These calculated values have been blurred a little, so none is exact.

For the change in electron Schottky barrier height of Se for Ge in the film (site 6, with 7 Ti and 2 Si as neighbours) at a contact of amorphous Ti0.62(Si,Ge)0.38 on Si0.5Ge0.5, sample 4, approximate HSE06 with spin–orbit coupling yields about 0.1 eV.
Approximate r2SCAN (Ansatz, on VASP's structure) puts the change in electron Schottky barrier height for S_Si at the a-Ti0.50Si0.50/Si contact (plane 2, site 1, 4 Si neighbours, sample 14) at 0.01 eV.
In this work, the change in electron Schottky barrier height for the Se_Si impurity at film site 5 in wide sample 4 of the Si/a-Ti0.50Si0.50 interface (local coordination 6 Ti + 2 Si) at the approximate HSE06 with spin–orbit coupling level is 0.01 eV.
If approximate r2SCAN (Ansatz, on VASP's structure, k points: 4) is used for As for Si in the film (site 8, with 6 Ti and 2 Si as neighbours) at a contact of amorphous Ti0.62Si0.38 on Si, sample 1, the resulting change in electron Schottky barrier height is about 0.03 eV.
With approximate r2SCAN (VASP, relaxed), the change in electron Schottky barrier height for B in a void of the film (site 1, with 2 Pt as neighbours) at a contact of amorphous Pt0.50Si0.50 on Si, sample 3 is -0.04 eV.
Approximate HSE06 (Ansatz, unrelaxed, k points: 2) predicts the change in electron Schottky barrier height for substitutional Ga on Ge site 3, coordinated by 1 Ti, 2 Ge and 1 Si, in atomic layer 1 of the Si0.5Ge0.5/amorphous Ti0.33(Si,Ge)0.67 interface (sample 2) to be 0.18 eV.
Based on approximate r2SCAN (VASP, relaxed), the change in electron Schottky barrier height for S for Si in plane 1 (site 3, with 1 Hf and 4 Si as neighbours) at a contact of amorphous Hf0.50Si0.50 on Si, sample 4 is estimated at 0.0 eV.
Within approximate r2SCAN (VASP, relaxed), the change in electron Schottky barrier height for Ga_Si at the a-Ti0.50Si0.50/Si contact (plane 5, site 2, 4 Si neighbours, sample 1) comes to 0.83 eV.
With exchange and correlation described by approximate r2SCAN (Ansatz, on VASP's structure), the change in electron Schottky barrier height for substitutional P on Si site 13 (6 Ti and 1 Si neighbors) in the film of the amorphous Ti0.50Si0.50/Si contact (sample 8) is about 0.05 eV.
Entry for the In_Si defect coordinated to 2 Ge and 2 Si at site 1 in plane 2 of Si0.5Ge0.5/a-Ni0.50(Si,Ge)0.50 junction sample 3: approximate r2SCAN (VASP, relaxed, spin orbit: False) change in electron Schottky barrier height = about 0.07 eV.
